Machine-learning estimates, not calculations

| compound | symmetry | system | method | remark | result |
|---|---|---|---|---|---|
| wurtzite GaN | P63mc | N vacancy beside S at a N site | surrogate HSE06 | shallow levels aren't counted | +2/+1 level relative to the VBM 2.43 eV |
| monoclinic HfO2 | P21/c | Sc on the Hf sublattice in the first coordination shell of P at a site normally held by O | estimated HSE06 | shallow levels aren't counted | ε(+2/0) referenced to the valence band edge 2.73 eV |
| SiGe, ordered as zinc blende (the real alloy is random) | - | substitutional Zr on the Si site paired with one F atom in an interstitial position at nearest-neighbour distance | ML-estimated HSE06 | shallow levels aren't counted | transition level above valence band (+1/-1) 0.4 eV |
| α-Al2O3 | R-3c | Sn on Al's site next to interstitial Na | ML-estimated HSE06 | shallow levels aren't counted | transition level for 0/-2 relative to the VBM 7.54 eV |
| 3C-SiC | - | B on C's site next to interstitial N | ML-HSE06 | shallow levels aren't counted | transition level above valence band (+1/0) 1.28 eV |
| monoclinic ZrO2 | - | Ca on Zr's site next to Fe on Zr's site | estimated HSE06 | shallow levels aren't counted | location of ε(0/-1) above the valence band edge 1.15 eV |
| Ge-I | - | In on Ge's site next to interstitial Be | estimated HSE06 | shallow levels aren't counted | position of the +1/-1 level above the VBM 0.69 eV |
| β-Ga2O3 | C2/m | Al-on-Ga substitution paired with a single Mn interstitial at nearest-neighbour distance | ML-predicted HSE06 | shallow levels aren't counted | +1/0 charge-state transition energy above the VBM 3.58 eV |
| anatase TiO2 | - | nearest-neighbour pair of one Cu atom in an interstitial position and a single Na interstitial | estimated HSE06 | shallow levels aren't counted | +4/+3 ionization level above the VBM 0.53 eV |
| 2H-AlN | - | nearest-neighbour configuration of a single Ga atom replacing Al and an interstitial Na atom | estimated HSE06 | shallow levels aren't counted | location of ε(+1/-1) above the valence band edge 5.26 eV |
| hexagonal La2O3 | - | complex of substitutional selenium on the oxygen sublattice and substitutional silicon on the lanthanum sublattice | ML-HSE06 | shallow levels aren't counted | transition level above valence band (+5/+3) 1.1 eV |
| orthorhombic Si2N2O | - | nearest-neighbour pair of the S_O substitutional defect and the Be_i defect | estimated HSE06 | shallow levels aren't counted | ε(0/-2) referenced to the valence band edge 6.23 eV |
| Hf0.5Zr0.5O2 in hafnia's polar orthorhombic form, with Hf and Zr in alternate (001) planes | - | Be on Hf's site next to a vacancy of Hf | estimated HSE06 | shallow levels aren't counted | -4/-6 ionization level above the VBM 2.43 eV |
| α-quartz SiO2 | - | interstitial C adjacent to the Mg_Si substitutional defect | estimated HSE06 | shallow levels aren't counted | transition level above valence band (+2/+1) 0.99 eV |
| rutile SnO2 | P42/mnm | B_Sn-Y_Sn pair | estimated HSE06 | shallow levels aren't counted | E(+1/0) − E_VBM 0.56 eV |
| diamond | - | Al_C substitutional defect immediately neighbouring K on the C sublattice | ML-predicted HSE06 | shallow levels aren't counted | transition level above valence band (+1/0) 1.24 eV |